ML estimates for real and hypothetical materials (not calculations):

[ML-r2SCAN+rVV10 with HSE06 band edges] Re(0001) on CaMoO4(001) (scheelite structure): n-type Schottky barrier height = 0.76 eV
[ML-r2SCAN+rVV10 with HSE06 band edges] Zn(0001) coating on orthorhombic perovskite-structured CaTiO3(100): n-type Schottky barrier height = 0.19 eV
[ML-r2SCAN+rVV10 with HSE06 band edges] Sb(0001) on TiO2(101) (rutile structure): n-type Schottky barrier height = 0.53 eV
[ML-r2SCAN+rVV10 with HSE06 band edges] Pb(001) coating on Si3N4(10−10) (β-silicon nitride type): n-type Schottky barrier height = 3.60 eV
[ML-r2SCAN+rVV10 with HSE06 band edges] Sc(0001) coating on In2O3(110) (bixbyite type): n-type Schottky barrier height = -0.58 eV
[ML-r2SCAN+rVV10 with HSE06 band edges] Cu(111) coating on orthorhombic perovskite-structured LaScO3(010): n-type Schottky barrier height = 3.28 eV
[ML-r2SCAN+rVV10 with HSE06 band edges] Ta(110) coating on B-type pentoxide-structured Nb2O5(111): n-type Schottky barrier height = 0.27 eV
[ML-r2SCAN+rVV10 with HSE06 band edges] Rh(111) coating on zircon-structured ScPO4(100): n-type Schottky barrier height = 2.49 eV
[ML-r2SCAN+rVV10 with HSE06 band edges] Zn(0001) coating on B-type pentoxide-structured Ta2O5(100): n-type Schottky barrier height = 0.41 eV
[ML-r2SCAN+rVV10 with HSE06 band edges] CuZn(110) coating on rock salt-structured KBr(110): n-type Schottky barrier height = 2.64 eV
[ML-r2SCAN+rVV10 with HSE06 band edges] Zn(0001) on B2O3(01−11) (trigonal boria structure): n-type Schottky barrier height = 2.88 eV
[ML-r2SCAN+rVV10 with HSE06 band edges] Tl(0001) coating on Sr-terminated orthorhombic perovskite-structured SrZrO3(101): n-type Schottky barrier height = 2.11 eV
[ML-r2SCAN+rVV10 with HSE06 band edges] TiN(001) coating on litharge-structured PbO(001): n-type Schottky barrier height = 0.05 eV
[ML-r2SCAN+rVV10 with HSE06 band edges] RuAl(110) coating on lithium niobate-structured LiTaO3(10−10): n-type Schottky barrier height = 1.41 eV
[ML-r2SCAN+rVV10 with HSE06 band edges] Sn(100) coating on orthorhombic perovskite-structured NaTaO3(001): n-type Schottky barrier height = 0.07 eV
[ML-r2SCAN+rVV10 with HSE06 band edges] Zr(0001) coating on X1 oxyorthosilicate-structured La2SiO5(−101): n-type Schottky barrier height = 1.72 eV
[ML-r2SCAN+rVV10 with HSE06 band edges] Mo(110) on Sr2TiO4(001) (K2NiF4 structure): n-type Schottky barrier height = -0.08 eV
[ML-r2SCAN+rVV10 with HSE06 band edges] CuAu(101) coating on M′-fergusonite-structured YTaO4(−111): n-type Schottky barrier height = 2.03 eV
[ML-r2SCAN+rVV10 with HSE06 band edges] Ta(110) coating on La-terminated X1 oxyorthosilicate-structured La2SiO5(010): n-type Schottky barrier height = 1.79 eV
[ML-r2SCAN+rVV10 with HSE06 band edges] Mo(110) on LiTaO3(10−10) (lithium niobate structure): n-type Schottky barrier height = 0.98 eV
[ML-r2SCAN+rVV10 with HSE06 band edges] Bi(0001) coating on rhombohedral perovskite-structured LaAlO3(11−20): n-type Schottky barrier height = 1.85 eV
[ML-r2SCAN+rVV10 with HSE06 band edges] CoAl(110) on LaInO3(001) (orthorhombic perovskite structure): n-type Schottky barrier height = 1.26 eV
[ML-r2SCAN+rVV10 with HSE06 band edges] Ru(0001) coating on andalusite-structured Al2SiO5(101): n-type Schottky barrier height = 2.93 eV
[ML-r2SCAN+rVV10 with HSE06 band edges] Fe(110) on Li2O(111) (antifluorite structure): n-type Schottky barrier height = 4.55 eV